# Approximate values from a learned model for possibly hypothetical materials (not calculations)

When a neutral Al vacancy in IrAl (P213) (Al-rich) is calculated with ML-DFT-r2SCAN, the defect formation energy is 3.48 eV.
We ran ML-DFT-r2SCAN on a neutral Rh vacancy defect in RhMn2 (P4/mmm, no. 123) (Rh-rich) and found that its defect formation energy is 2.25 eV.
When a neutral Hg vacancy in Hg3TeSe2 (C2) (Hg-rich) is calculated with ML-r2SCAN+rVV10, the defect formation energy is 1.53 eV.
When a neutral Ni vacancy in W15NiRu48 (Fmm2) (Ni-rich) is calculated with ML-DFT-r2SCAN, the defect formation energy is 2.15 eV.